crystal & space group & system & method & remark & result \\
\hline
melt-quenched amorphous Zr$_{0.6}$Ti$_{0.31}$Hf$_{0.09}$O$_{2}$ & - & - & ML-r2SCAN+rVV10 & a learned potential made the glass & Young's modulus 137 GPa \\
ScIr on top of AlN(10$\bar{1}$0) & - & - & ML-r2SCAN & - & interface energy 1.83 J/m² \\
Immm V3B4(112) on Fm-3m BaO(100) & - & - & ML-r2SCAN+rVV10 & this method failed a lab check & work of separation 1.19 J/m² \\
NiRhSi4 & R-3m & - & ML-r2SCAN & - & predicted band gap 0.00 eV \\
amorphous As30Ga10Se60 & - & - & an ML model of a learned potential & - & density 4.38 g/cm³ \\
melt-quenched amorphous Hf$_{0.18}$Te$_{0.71}$Se$_{0.11}$ & - & - & ML-r2SCAN+rVV10 & a learned potential made the glass & formation energy -0.32 eV/atom \\
Sm$_{3}$PdInS$_{7}$ & P6$_{3}$, #173 & - & ML-r2SCAN & - & energy of formation -1.69 eV per atom \\
melt-quenched amorphous silicon scandium lanthanum oxynitride (Sc/(Si+Sc+La) = 0.25, La/(Si+Sc+La) = 0.1, N/(N+O) = 0.27) & - & - & ML-r2SCAN & a learned potential made the glass & formation energy -2.64 eV/atom \\
BaKN & P4/nmm & - & ML-r2SCAN+rVV10 & - & predicted band gap 0.18 eV \\
calcium hexafluorotitanate & Fm$\bar{3}$m, #225 & - & ML-r2SCAN+rVV10 & - & predicted band gap 5.50 eV \\
Cs$_{4}$Rb$_{2}$Li$_{3}$Cu$_{3}$S$_{12}$ & Cmc2$_{1}$, #36 & - & ML-r2SCAN & - & energy of formation -0.92 eV per atom \\
Tl$_{3}$Be–HfO$_{2}$ interface & - & - & ML-r2SCAN & a learned potential made the glass & unrelaxed work of separation 1.03 J/m² \\
CaHfV2O8 & I4/mmm & - & ML-r2SCAN and HSE06 & - & static permittivity 15.0 \\
cubic double perovskite Ba$_{2}$CaMoO$_{6}$ & - & - & ML-r2SCAN & - & electronic permittivity by r2SCAN 4.44 \\
SrMgCdF6 & P-31c & O on F's site & ML-HSE06 & further charges may be stable & transition level above valence band (0/-1) 3.99 eV \\
rubidium cadmium chloride & Pnma, #62 & Li substituting for Cd & ML-r2SCAN+rVV10 with HSE06 band edges & further charges may be stable & transition level above valence band (+1/0) 0.82 eV \\
Gd$_{9}$Fe$_{7}$Pt$_{4}$ & I$\bar{4}$, #82 & - & ML-r2SCAN & - & plasma frequency 1.73 eV \\
Cs$_{2}$PdTe$_{2}$ & C2/m, #12 & temperature: 300 & ML-r2SCAN & - & mean lattice thermal conductivity with one isotope of each element at 300 K by the Boltzmann equation in r2SCAN 0.82 W/(m K) \\
Ba3CdTc2O9 & P-31c & C on O's site & ML-HSE06 & further charges may be stable & transition level above valence band (0/-1) 1.08 eV \\
melt-quenched amorphous silicon aluminum oxynitride (Al/(Si+Al) = 0.12, N/(N+O) = 0.06) & - & - & ML-r2SCAN & a learned potential made the glass & static dielectric constant 4.30 \\
Sc2MoInC & P4/mmm & - & ML-r2SCAN & - & bulk modulus 132 GPa \\
melt-quenched amorphous Si$_{0.93}$Al$_{0.04}$B$_{0.03}$O$_{1.96}$ & - & - & ML-r2SCAN+rVV10 & a learned potential made the glass & density 2.20 g/cm³ \\
TiN(001) in contact with ZnWO$_{4}$(010) (wolframite type) & - & - & ML-r2SCAN+rVV10 with HSE06 band edges & - & electron barrier 0.16 eV \\
Cd2MnTa2O8 & C2/c & at 300 K & ML-r2SCAN+U & - & isotopically pure lattice thermal conductivity 3.08 W/(m K) \\